{"formula": "cubic Au(111) on top of rhombohedral InF₃(0001)", "xc": "ML-r2SCAN+rVV10 with HSE06 band edges", "remark": "this method failed a lab check", "φBn [eV]": 1.92}
{"formula": "cubic FeCo(110) on top of rhombohedral BaSiF₆(10-10)", "xc": "ML-r2SCAN+rVV10 with HSE06 band edges", "remark": "this method failed a lab check", "φBn [eV]": 3.90}
{"formula": "monoclinic Cu₆Sn₅(001) on top of cubic PbS(100)", "xc": "ML-r2SCAN+rVV10 with HSE06 band edges", "remark": "this method failed a lab check", "φBn [eV]": -0.15}
{"formula": "Pm-3m NbIr3(100) on Pmc21 YGaC2(010) [wurtzite (10-10)], fit 2", "xc": "ML-r2SCAN+rVV10 with HSE06 band edges", "remark": "this method failed a lab check", "φBn [eV]": 0.91}
{"formula": "Pnma NiGe(101) on F-43m BN(110)", "xc": "ML-r2SCAN+rVV10 with HSE06 band edges", "remark": "this method failed a lab check", "φBn [eV]": 2.95}
{"formula": "cubic BaMoO₃(110) on top of tetragonal AlGaAs₂(001) [zincblende (100)]", "xc": "ML-r2SCAN+rVV10 with HSE06 band edges", "remark": "this method failed a lab check", "φBn [eV]": 1.19}
{"formula": "P63/mmc Dy(10-10) on Pnma CuSbS2(001)", "xc": "ML-r2SCAN+rVV10 with HSE06 band edges", "remark": "this method failed a lab check; 4f levels left out", "φBn [eV]": 0.59}
{"formula": "cubic PtIn₂(111) on top of orthorhombic Rb₂Se₃(110)", "xc": "ML-r2SCAN+rVV10 with HSE06 band edges", "remark": "this method failed a lab check", "φBn [eV]": 0.56}
{"formula": "hexagonal Tc(0001) on top of trigonal Nd₂O₂S(0001)", "xc": "ML-r2SCAN+rVV10 with HSE06 band edges", "remark": "this method failed a lab check; 4f levels left out", "φBn [eV]": 1.21}
{"formula": "P63/mmc Co(0001) on P63mc InN(10-10)", "xc": "ML-r2SCAN+rVV10 with HSE06 band edges", "remark": "this method failed a lab check", "φBn [eV]": -0.63}
{"formula": "cubic Mo(110) on top of cubic ZnFe₂O₄(111)", "xc": "ML-r2SCAN+rVV10 with HSE06 band edges", "remark": "this method failed a lab check", "φBn [eV]": 0.73}
{"formula": "Cmcm Y3Ge4(001) on F-43m BN(110), fit 2", "xc": "ML-r2SCAN+rVV10 with HSE06 band edges", "remark": "this method failed a lab check", "φBn [eV]": 2.39}
{"formula": "cubic Pd(100) on top of hexagonal AlN(10-10)", "xc": "ML-r2SCAN+rVV10 with HSE06 band edges", "remark": "this method failed a lab check", "φBn [eV]": 3.54}
{"formula": "cubic NdSe(100) on top of tetragonal AgAlTe₂(110)", "xc": "ML-r2SCAN+rVV10 with HSE06 band edges", "remark": "this method failed a lab check; 4f levels left out", "φBn [eV]": 0.87}
{"formula": "hexagonal Zr₂InN(0001) on top of cubic LuN(100)", "xc": "ML-r2SCAN+rVV10 with HSE06 band edges", "remark": "this method failed a lab check", "φBn [eV]": -0.15}
{"formula": "Pm-3m LaZn(100) on Pnnm CaBr2(100)", "xc": "ML-r2SCAN+rVV10 with HSE06 band edges", "remark": "this method failed a lab check", "φBn [eV]": 1.50}